Machine-learning estimates, not calculations

Vacancy-assisted diffusion of substitutional Se on N sites in orthorhombic Si2N2O (space group No. 36) (q = +2) was studied in ML-estimated DFT (r2SCAN), where its migration barrier equals 4.32 eV.